# Approximate values from a learned model (not simulated directly)

When a neutral vacancy on the Rb sublattice in K2Rb6Sb3Te10Rh2 [P21/c] (Rb-rich) is calculated with ML-r2SCAN+rVV10, the E_form is 2.74 eV.
We ran ML-r²SCAN on a neutral vacancy on the Rh sublattice in MgNi2RhB [P4/mmm] (Rh-rich) and found that its E_form is 2.32 eV.
We ran ML-r²SCAN on a neutral vacancy on the Mn sublattice in Mn2IrPd [P4/mmm] (Mn-rich) and found that its E_form is 2.55 eV.
When a neutral vacancy on the Ag sublattice in wurtzite-stannite Ag2ZnGeS4 (Ag-rich) is calculated with ML-r²SCAN, the E_form is 0.77 eV.
When a neutral O vacancy in Tl2WO6 [P21/c] (O-rich) is calculated with ML-r²SCAN, the E_form is 1.61 eV.
We ran ML-HSE on a neutral O vacancy in Cd2Ta2O7 [Fd-3m] (O-rich) and found that its E_form is 4.22 eV.
We ran ML-r²SCAN on a neutral vacancy on the Fe sublattice in triiron boride [Pnma] (Fe-rich) and found that its E_form is 1.82 eV.
We ran ML-r²SCAN on a neutral vacancy on the Se sublattice in Cs3BiAs6Se12 [P-3] (Se-rich) and found that its E_form is 1.17 eV.
We ran ML-r2SCAN+U on a neutral vacancy on the Ni sublattice in Ni3Mn2Cr(PO4)6 [P1] (Ni-rich) and found that its E_form is 5.03 eV.
When a neutral vacancy on the Te sublattice in KSrBaYTe4 [P2/m] (Te-rich) is calculated with ML-r2SCAN+rVV10, the E_form is 4.43 eV.
When a neutral vacancy on the O sublattice in ZrSnO4 [Pmn21] (O-rich) is calculated with ML-r²SCAN, the E_form is 4.69 eV.
When a neutral vacancy on the Cd sublattice in Tm3Ru2Cd [P4/mmm] (Cd-rich) is calculated with ML-r²SCAN, the E_form is 1.51 eV.
When a neutral vacancy on the Na sublattice in Ba3Na6Zn2F4 [I4/mmm] (Na-rich) is calculated with ML-r²SCAN, the E_form is 0.40 eV.
We ran ML-r²SCAN on a neutral Te vacancy in Sc7Si2Te2 [Imm2] (Te-rich) and found that its E_form is 3.83 eV.
We ran ML-r2SCAN+rVV10 on a neutral vacancy on the Te sublattice in Ga3Te3Au2Se2O17F3 [P21] (Te-rich) and found that its E_form is 6.02 eV.
When a neutral O vacancy in GaAc2O6 [P-421m] (O-rich) is calculated with ML-r²SCAN, the E_form is -0.64 eV.
When a neutral Cu vacancy in NdScMn12CuSi2 [Cmcm] (Cu-rich) is calculated with ML-r²SCAN, the E_form is 1.69 eV.
When a neutral H vacancy in Pu(HAsO3)2 [P-3m1] (H-rich) is calculated with ML-r2SCAN+rVV10, the E_form is 1.50 eV.
We ran ML-r2SCAN+rVV10 on a neutral vacancy on the O sublattice in BaSn(BO3)2 [R-3] (O-rich) and found that its E_form is 5.35 eV.
We ran ML-r²SCAN on a neutral vacancy on the O sublattice in ThZr2Sb2O11 [R-3] (O-rich) and found that its E_form is 3.71 eV.
When a neutral vacancy on the Ba sublattice in Ba3Li4Bi4 [Cm] (Ba-rich) is calculated with ML-r²SCAN, the E_form is 3.52 eV.
We ran ML-r²SCAN on a neutral vacancy on the Al sublattice in YAlSe [P4/nmm] (Al-rich) and found that its E_form is 0.34 eV.
We ran ML-r²SCAN on a neutral O vacancy in Sr2Pd3O8 [R-3m] (O-rich) and found that its E_form is 1.93 eV.
We ran ML-r²SCAN on a neutral vacancy on the O sublattice in molybdic anhydride [P-1] (O-rich) and found that its E_form is 2.74 eV.